{"compound": "β-Ga2O3/β-Al1.25Ga0.75O3 on β-Ga2O3(−201)", "method": "an ML model of a dielectric-dependent hybrid+SOC", "remark": "this method failed a lab check", "valence-band edge of the first layer above that of the second layer [eV]": 0.27}
{"compound": "K0.5Ag0.5TaO3/PbSn0.5Ti0.5O3 on LaScO3(001)", "method": "an ML model of a dielectric-dependent hybrid+SOC", "remark": "this method failed a lab check", "valence-band edge of the first layer above that of the second layer [eV]": -0.58}
{"compound": "PbZr0.25Ge0.75O3/NaSbO3 interface, pseudomorphic on SrTiO3(001)", "method": "an ML model of a dielectric-dependent hybrid+SOC", "remark": "this method failed a lab check", "valence-band edge of the first layer above that of the second layer [eV]": 1.58}
{"compound": "SrSnO3/Ba0.5Sr0.5TiO3 interface, pseudomorphic on SrTiO3(001)", "method": "an ML model of a dielectric-dependent hybrid+SOC", "remark": "this method failed a lab check", "valence-band edge of the first layer above that of the second layer [eV]": -1.07}
{"compound": "BaSnO3/LaScO3 interface, pseudomorphic on SrTiO3(001)", "method": "an ML model of a dielectric-dependent hybrid+SOC", "remark": "this method failed a lab check", "valence-band edge of the first layer above that of the second layer [eV]": -0.78}
{"compound": "La0.5Bi0.5Al0.75Sc0.25O3/YAl0.25In0.75O3 interface, pseudomorphic on GdScO3(001)", "method": "an ML model of a dielectric-dependent hybrid+SOC", "remark": "this method failed a lab check", "valence-band edge of the first layer above that of the second layer [eV]": 0.17}
{"compound": "SrZrO3/SrHf0.25Sn0.75O3 on AgTa0.25Sb0.75O3(001)", "method": "an ML model of a dielectric-dependent hybrid+SOC", "remark": "this method failed a lab check", "valence-band edge of the first layer above that of the second layer [eV]": 0.26}
{"compound": "β-In0.25Ga1.75O3/β-Al1.25In0.5Ga0.25O3 on β-Ga2O3(−201)", "method": "an ML model of a dielectric-dependent hybrid+SOC", "remark": "this method failed a lab check", "valence-band edge of the first layer above that of the second layer [eV]": 0.05}
{"compound": "LaAlO3/Sr0.5Pb0.5Hf0.5Ti0.5O3 interface, pseudomorphic on AgNbO3(001)", "method": "an ML model of a dielectric-dependent hybrid+SOC", "remark": "this method failed a lab check", "valence-band edge of the first layer above that of the second layer [eV]": -0.90}
{"compound": "Ca0.5Pb0.5HfO3/K0.5Ag0.5TaO3 interface, pseudomorphic on LaScO3(001)", "method": "an ML model of a dielectric-dependent hybrid+SOC", "remark": "this method failed a lab check", "valence-band edge of the first layer above that of the second layer [eV]": 0.77}
{"compound": "Sr0.5Pb0.5Zr0.75Hf0.25O3/SrSnO3 interface, pseudomorphic on YInO3(001)", "method": "an ML model of a dielectric-dependent hybrid+SOC", "remark": "this method failed a lab check", "valence-band edge of the first layer above that of the second layer [eV]": 1.47}
{"compound": "β-AlGaO3/β-Al0.25In0.5Ga1.25O3 interface, pseudomorphic on β-Al0.5Ga1.5O3(−201)", "method": "an ML model of a dielectric-dependent hybrid+SOC", "remark": "this method failed a lab check", "valence-band edge of the first layer above that of the second layer [eV]": -0.60}
{"compound": "SrGeO3/KNbO3 interface, pseudomorphic on Ba0.5Ca0.5TiO3(001)", "method": "an ML model of a dielectric-dependent hybrid+SOC", "remark": "this method failed a lab check", "valence-band edge of the first layer above that of the second layer [eV]": 0.19}
{"compound": "Sr0.5Pb0.5ZrO3/BaHf0.25Sn0.75O3 interface, pseudomorphic on PbSnO3(001)", "method": "an ML model of a dielectric-dependent hybrid+SOC", "remark": "this method failed a lab check", "valence-band edge of the first layer above that of the second layer [eV]": 1.42}
{"compound": "β-(Al0.75In0.25)2O3/β-Al0.75In0.5Ga0.75O3 interface, pseudomorphic on β-Al1.25In0.5Ga0.25O3(010)", "method": "an ML model of a dielectric-dependent hybrid+SOC", "remark": "this method failed a lab check", "valence-band edge of the first layer above that of the second layer [eV]": -0.28}
{"compound": "La0.5Bi0.5Al0.75Sc0.25O3/LaAl0.75Sc0.25O3 on SrTiO3(001)", "method": "an ML model of a dielectric-dependent hybrid+SOC", "remark": "this method failed a lab check", "valence-band edge of the first layer above that of the second layer [eV]": 0.36}
{"compound": "PbSn0.25Ti0.75O3/PbZr0.75Ti0.25O3 interface, pseudomorphic on BiInO3(001)", "method": "an ML model of a dielectric-dependent hybrid+SOC", "remark": "this method failed a lab check", "valence-band edge of the first layer above that of the second layer [eV]": -0.01}
{"compound": "LaGa0.5Sc0.5O3/Ba0.5Sr0.5TiO3 interface, pseudomorphic on LaAl0.75Sc0.25O3(001)", "method": "an ML model of a dielectric-dependent hybrid+SOC", "remark": "this method failed a lab check", "valence-band edge of the first layer above that of the second layer [eV]": -0.30}
{"compound": "K0.5Ag0.5NbO3/CaTiO3 on LaAl0.75Sc0.25O3(001)", "method": "an ML model of a dielectric-dependent hybrid+SOC", "remark": "this method failed a lab check", "valence-band edge of the first layer above that of the second layer [eV]": 0.64}
{"compound": "Ca0.5Pb0.5HfO3/Y0.5Bi0.5Sc0.75Lu0.25O3 on NdScO3(001)", "method": "an ML model of a dielectric-dependent hybrid+SOC", "remark": "this method failed a lab check", "valence-band edge of the first layer above that of the second layer [eV]": 0.08}
{"compound": "β-Al0.5In0.25Ga1.25O3/β-Al1.25In0.25Ga0.5O3 on β-Al1.25In0.25Ga0.5O3(−201)", "method": "an ML model of a dielectric-dependent hybrid+SOC", "remark": "this method failed a lab check", "valence-band edge of the first layer above that of the second layer [eV]": 0.28}
{"compound": "KNbO3/BiLuO3 interface, pseudomorphic on KTaO3(001)", "method": "an ML model of a dielectric-dependent hybrid+SOC", "remark": "this method failed a lab check", "valence-band edge of the first layer above that of the second layer [eV]": -0.98}
{"compound": "K0.5Ag0.5NbO3/La0.5Y0.5ScO3 on AgNbO3(001)", "method": "an ML model of a dielectric-dependent hybrid+SOC", "remark": "this method failed a lab check", "valence-band edge of the first layer above that of the second layer [eV]": 0.41}
{"compound": "Ba0.5Sr0.5Hf0.25Sn0.75O3/LaScO3 on Ba0.5Sr0.5TiO3(001)", "method": "an ML model of a dielectric-dependent hybrid+SOC", "remark": "this method failed a lab check", "valence-band edge of the first layer above that of the second layer [eV]": -0.75}
{"compound": "CaZrO3/AgTaO3 interface, pseudomorphic on PbTiO3(001)", "method": "an ML model of a dielectric-dependent hybrid+SOC", "remark": "this method failed a lab check", "valence-band edge of the first layer above that of the second layer [eV]": -0.97}
{"compound": "PbZr0.5Ge0.5O3/AgNbO3 interface, pseudomorphic on CaTiO3(001)", "method": "an ML model of a dielectric-dependent hybrid+SOC", "remark": "this method failed a lab check", "valence-band edge of the first layer above that of the second layer [eV]": -0.13}
{"compound": "NaTaO3/BiAlO3 on KNbO3(001)", "method": "an ML model of a dielectric-dependent hybrid+SOC", "remark": "this method failed a lab check", "valence-band edge of the first layer above that of the second layer [eV]": -0.63}
{"compound": "LaGaO3/K0.5Ag0.5NbO3 interface, pseudomorphic on NdScO3(001)", "method": "an ML model of a dielectric-dependent hybrid+SOC", "remark": "this method failed a lab check", "valence-band edge of the first layer above that of the second layer [eV]": -0.42}
{"compound": "β-Al0.25In0.5Ga1.25O3/β-(In0.125Ga0.875)2O3 interface, pseudomorphic on β-Al0.5In0.25Ga1.25O3(−201)", "method": "an ML model of a dielectric-dependent hybrid+SOC", "remark": "this method failed a lab check", "valence-band edge of the first layer above that of the second layer [eV]": 0.23}
{"compound": "Ba0.5Ca0.5Sn0.5Ti0.5O3/K0.5Ag0.5TaO3 on KTaO3(001)", "method": "an ML model of a dielectric-dependent hybrid+SOC", "remark": "this method failed a lab check", "valence-band edge of the first layer above that of the second layer [eV]": -0.48}
{"compound": "β-Al1.5In0.25Ga0.25O3/β-(Al0.625Ga0.375)2O3 interface, pseudomorphic on β-Al1.25In0.25Ga0.5O3(001)", "method": "an ML model of a dielectric-dependent hybrid+SOC", "remark": "this method failed a lab check", "valence-band edge of the first layer above that of the second layer [eV]": -0.06}
{"compound": "β-Al1.5In0.5O3/β-AlIn0.5Ga0.5O3 on β-Al0.75Ga1.25O3(001)", "method": "an ML model of a dielectric-dependent hybrid+SOC", "remark": "this method failed a lab check", "valence-band edge of the first layer above that of the second layer [eV]": -0.30}